Surrogate-model predictions

an ML model of the study of adsorption in HSE06+D4 (starting from r²SCAN+D4's structures) run on (010) Cu₆Ti surface (#62) finished: E_ads of CO (HSE06+D4) = -1.49 eV
ML-RPBE run on (101) BaMgGa surface (#129) finished: energy of adsorption of OH (GGA-RPBE) = -1.59 eV
an ML model of the study of adsorption in HSE06 (starting from r²SCAN's structures) run on (100) ordered AgGa₀.₅Al₀.₅Te₂ surface (#82) finished: E_ads of CH₃ (HSE06) = 0.59 eV
an ML model of the study of adsorption in HSE06 (starting from r²SCAN+rVV10's structures) run on Bi₂O₂(TiO₃) (#39), (100)-oriented surface finished: E_ads of CO (HSE06) = -0.15 eV